Surrogate-model predictions

ML-predicted HSE06 predicts that a complex of a Re atom occupying a Ga site and Sn substituting for Ga in zinc-blende GaAs in F-43m has a binding energy (positive if they attract) (Re_Ga(-1) + Sn_Ga(+1) → Re_Ga–Sn_Ga(0)) of 0.3 eV.

surrogate HSE06 predicts that the 1NN complex of the Be interstitial with the Mn_i defect in bulk 2H-WS2 has a binding energy with the Fermi level at mid-gap of 0.47 eV.

ML-estimated HSE06 gives interstitial Cu in the first coordination shell of one F atom in an interstitial position in bixbyite In2O3 (remark: shallow levels aren't counted) a E(+2/+1) − E_VBM of 0.59 eV.

surrogate HSE06 predicts that K on Al's site next to Mg on Al's site in wurtzite AlN in P63mc has a binding energy associated with K_Al(-2) + Mg_Al(-1) → K_Al–Mg_Al(-3) of -0.97 eV.

surrogate HSE06 gives a single C atom replacing O as a nearest neighbour of the Re_La substitutional defect in hexagonal La2O3 a binding energy (positive if they attract) (C_O(-2) + Re_La(-1) → C_O–Re_La(-3)) of 1.25 eV.

ML-predicted HSE06 gives the Si_C-V_Si pair in 4H-SiC a stabilization energy of the pair in Si_C(+1) + v_Si(0) + h⁺ → Si_C–v_Si(+2) of 3.52 eV.

estimated r2SCAN predicts that I(Si) diffusing via V(Si) in CoSi2 in Fm-3m (fluorite-type) has a migration barrier of 2.11 eV.

estimated HSE06 predicts that La on Si's site next to N on O's site in orthorhombic Si2N2O (remark: shallow levels aren't counted) has a transition level above valence band (+1/0) of 1.28 eV.

ML-HSE06 predicts that the Sr_Si-V_Si pair in β-Si3N4 has a binding energy (positive if they attract) (Sr_Si(-2) + v_Si(-3) → Sr_Si–v_Si(-5)) of -0.77 eV.

surrogate HSE06 predicts that a complex of an Ag atom occupying a Si site and Te substituting for O in α-quartz SiO2 (remark: shallow levels aren't counted) has a transition level above valence band (+2/+1) of 1.61 eV.

ML-predicted HSE06 gives I_O + V_O complex [-1] in LiTaO3 in R3c (rhombohedral) a hopping barrier for long-range diffusion of 3.96 eV.

surrogate HSE06 predicts that Ga on Ge's site next to interstitial C in diamond-cubic Ge in Fd-3m (remark: shallow levels aren't counted) has a +1/0 ionization level above the VBM of 0.1 eV.

estimated HSE06 predicts that the Si-on-Zr substitution and La occupying one Zr site side by side in Hf0.5Zr0.5O2 in hafnia's polar orthorhombic form, with Hf and Zr in alternate (001) planes has a complex binding energy for total charge 0 of 0.66 eV.

ML-predicted HSE06 predicts that an extra, interstitial Cu atom beside Al replacing a Hf atom in monoclinic HfO2 in P21/c (remark: shallow levels aren't counted) has a 0/-2 ionization level above the VBM of 5.15 eV.

estimated HSE06 predicts that a P_B substitution beside substitutional O on the N sublattice in bulk hexagonal BN has a pair binding energy at total charge +2 of -1 eV.

ML-predicted HSE06 predicts that a single P atom replacing O paired with Li substituting for Al at nearest-neighbour distance in alpha-Al2O3 in R-3c has a binding energy (positive if they attract) (Li_Al(-2) + P_O(0) → Li_Al–P_O(-2)) of 0.3 eV.

surrogate HSE06 predicts that the nearest-neighbour configuration of one P atom in place of a host Si atom and interstitial Co in diamond cubic Si in Fd-3m has a defect-pair binding energy for P_Si(+1) + Co_i(+1) → P_Si–Co_i(+2) of -0.53 eV.

ML-HSE06 gives a potassium atom at an interstitial site beside boron replacing an indium atom in cubic InP in F-43m a binding energy for B_In(0) + K_i(+1) → B_In–K_i(+1) of 0.07 eV.

ML-predicted HSE06 gives the nearest-neighbour pair of the V_N defect and W on the Ga sublattice in hexagonal GaN (remark: shallow levels aren't counted) a transition level for +3/+2 relative to the VBM of 1.05 eV.

ML-HSE06 predicts that an As atom occupying an O site next to Cl at an O site in β-Ga2O3 (remark: shallow levels aren't counted) has a ε(+2/+1) − E_V of 2.14 eV.

ML-HSE06 predicts that the C-on-O substitution with a vacancy on the Sn sublattice as its nearest neighbour in rutile SnO2 has a binding energy, neutral complex from neutral partners of 7.64 eV.

ML-r2SCAN predicts that Cr migration by the interstitial mechanism in SnO in P4/nmm (tetragonal, charge +3) has an energy barrier for diffusion (excluding formation) of 1.06 eV.

estimated HSE06 gives the nearest-neighbour pair of substitutional Cd on the W site and Zn substituting for W in 2H-WSe2 in P63/mmc a binding energy when E_F lies at mid-gap of 0.3 eV.

ML-predicted HSE06 predicts that Ga on Ge's site next to P on Ge's site in zinc-blende SiGe (an ordered alloy) has a binding energy for E_F pinned at mid-gap of 0.35 eV.

ML-estimated HSE06 predicts that Sc substituting for Zn beside Ge substituting for Zn in zinc-blende ZnTe has a binding energy (positive if they attract) (between neutral defects) of 0.19 eV.

ML-predicted r2SCAN predicts that interstitial Y carrying total charge +1 in ZrSiO4 in I41/amd (zircon-type) has a migration barrier of 0.26 eV.

ML-HSE06 predicts that O substituting for C paired with Sc replacing a C atom in C in Fd-3m has a binding energy (positive if they attract) (O_C(-1) + Sc_C(-1) → O_C–Sc_C(-2)) of 3.66 eV.

estimated r2SCAN predicts that Co interstitial [+1] in ZrO2 in P42/nmc (tetragonal) has a migration barrier of 2 eV.

ML-r2SCAN predicts that Sc_Ti–V_Ti pair in rock-salt TiC has a rate-limiting migration barrier of 5.07 eV.

ML-estimated HSE06 predicts that the nearest-neighbour configuration of a single Li atom replacing Zn and interstitial Na in zinc-blende ZnSe in F-43m has a binding energy for Li_Zn(-1) + Na_i(+1) → Li_Zn–Na_i(0) of 0.58 eV.

ML-HSE06 gives silicon at a lanthanum site paired with an yttrium atom occupying an aluminum site in rhombohedral LaAlO3 (remark: shallow levels aren't counted) a ε(+2/+1) − E_V of 0.43 eV.

ML-HSE06 gives one Ge atom in place of a host Zn atom adjacent to one W atom in place of a host Ga atom in crystalline InGaZnO4, with Ga and Zn ordered in rows (remark: shallow levels aren't counted) a transition level for +3/+2 relative to the VBM of 2.84 eV.